Surrogate-model predictions for known or invented materials (not calculations)

monolayer MoSSe (S side down) on Cu3Au(111) by ML-r2SCAN+rVV10 with HSE06 band edges (remark: this method failed a lab check) => φBn 0.39 eV